## Ba2Sr3In4Fe3Rh5 in Cmmm
ML-r2SCAN results
interband ε2 (0.5 eV): 49

## Ti4AgZn in P4/mmm
ML-r2SCAN results
interband ε2 (0.5 eV): 37.9